Estimated by a model fitted to DFT

1. monoclinic hafnium(IV) oxide (P21/c, #14), complex of an Ag-on-Hf substitution and a W-on-Hf substitution: surrogate HSE06 (remark: shallow levels aren't counted) transition level below conduction band (-1/-2) 2.12 eV